| Crystal | Symmetry | Case | Functional | Remark | Result |
|---|---|---|---|---|---|
| I41/amd HfSiO4(101) on F-43m ZnTe(110), fit 2 | - | - | ML-r2SCAN+rVV10 with HSE06 band edges | - | ΔEv (HfSiO₄ relative to ZnTe) -2.71 eV |
| R3m MoS2(0001) on R-3c InBO3(10-14) | - | - | ML-r2SCAN+rVV10 with HSE06 band edges | - | ΔEv (MoS₂ relative to InBO₃) 2.50 eV |
| Zr3TiZn | Cmcm | - | ML-DFT (r2SCAN) | - | ωp 2.45 eV |
| bilayer RuBr₃ | - | - | ML-r2SCAN+rVV10 | this method failed a lab check | reversible work of separation per unit interface area 0.230 J/m² |
| Sr₃(BO₃)₂ | R3̄c | - | ML-hybrid DFT (HSE06) | - | predicted band gap 6.15 eV |
| C₁₂H₁₂AlF₂N₃O | P1̄ | - | ML-r2SCAN+rVV10 | - | conduction-band effective mass 5.8 mₑ |
| CaLaSi4 | R-3m | - | ML-DFT (r2SCAN) | - | K0 72 GPa |
| La₂MgMnSe₅ | Cmc2₁ | (010) surface plane, from the bulk band edges | ML-hybrid DFT (HSE06) | - | VBM depth below vacuum 6.19 eV |
| Ir | Fm-3m | dilute In solute | ML-DFT (r2SCAN) | - | solution energy referenced to the solute's elemental chemical potential 0.51 eV |
| W | Im-3m | dilute Al solute | ML-DFT (r2SCAN) | - | solution energy referenced to the solute's elemental chemical potential 0.02 eV |
| CaLa₉MgSnRu | P1̄ | - | ML-DFT (r2SCAN) | - | ωp 1.73 eV |
| Ni4Sn | Immm | (112) surface | ML-r2SCAN+rVV10 | - | specific surface energy 1.86 J/m² |